Surrogate-model predictions

ML-HSE06 hybrid DFT predicts that the Fe_{Ga}–Ti_{Ga} center in beta-gallia has a pair binding energy (energy released on pairing) for (Fe_{Ga}-Ti_{Ga})^× formed from Fe_{Ga}^× + Ti_{Ga}^× of 0.29 eV.
surrogate HSE06 hybrid DFT predicts that Be on Si's site next to Cl on C's site in 3C-SiC in F-43m (remark: shallow levels aren't counted) has a (−1/+1) transition level above the valence band of 2.22 eV.
surrogate HSE06 hybrid DFT predicts that the Li_{Al}–N_{i} center in wurtzite aluminium nitride in P6_3mc has a pair binding energy (energy released on pairing) for EF at the VBM of 2.8 eV.
ML-HSE06 hybrid DFT gives the Ba_{In}–F_{As} center in CuAu-type GaInAs2 (an ordered alloy) a pair binding energy (energy released on pairing) for (Ba_{In}-F_{As})^• formed from Ba_{In}′ + F_{As}^•• of 1.73 eV.
estimated HSE06 hybrid DFT predicts that interstitial Ar (Ar_{i}) diffusion in ordered ferroelectric hafnium zirconate (q = 0) has a migration barrier of 1.56 eV.
ML-HSE06 hybrid DFT gives interstitial Se (Se_{i}) diffusion in wurtzite zinc monoxide (q = -2) a migration barrier of 1.19 eV.
ML-HSE06 hybrid DFT gives In migration by the interstitial mechanism in GeO2 in P42/mnm (rutile, charge +1) a migration barrier of 0.7 eV.
surrogate HSE06 hybrid DFT predicts that the Fe_{Ga}–Sr_{Ga} center in wurtzite gallium mononitride in P6_3mc has a pair binding energy (energy released on pairing) for (Fe_{Ga}-Sr_{Ga})′ formed from Fe_{Ga}^× + Sr_{Ga}′ of 0.12 eV.
ML-predicted HSE06 hybrid DFT predicts that N migration by the interstitial mechanism in SrTiO3 in I4/mcm (tetragonal, charge -3) has a migration barrier of 1.63 eV.
ML-estimated HSE06 hybrid DFT gives Ge on In's site next to Li on Ga's site in InGaZnO4 in P2/m (an ordered alloy) (remark: shallow levels aren't counted) a (+1/+2) double donor level above the valence band of 0.05 eV.
ML-predicted HSE06 hybrid DFT predicts that the Ge_{Si}–Na_{Si} center in zircon-type hafnium(IV) silicate has a pair binding energy (energy released on pairing) for EF at the CBM of -1.64 eV.
ML-predicted HSE06 hybrid DFT gives N migration by the vacancy mechanism in HfO2 in P21/c (monoclinic, on O's site, paired with a vacancy of O, charge -1) a migration barrier of 3.19 eV.
ML-predicted HSE06 hybrid DFT predicts that the As_{Si}–Ni_{i} center in sinoite (disilicon dinitride oxide) (remark: shallow levels aren't counted) has a (+1/+2) double donor level below the conduction band of 5.54 eV.
ML-r2SCAN meta-GGA gives Hf migration by the interstitial mechanism in Ge in Fd-3m (diamond-cubic, charge 0) a migration barrier of 1.76 eV.
ML-estimated HSE06 hybrid DFT gives C on O's site next to Mo on Zr's site in monoclinic ZrO2 in P21/c a pair binding energy (energy released on pairing) for Fermi level at the host's own trapped hole's level of -2.14 eV.
ML-estimated HSE06 hybrid DFT gives the B_{La}–Zn_{La} center in hexagonal lanthanum(III) oxide a pair binding energy (energy released on pairing) for neutral defects of 0.62 eV.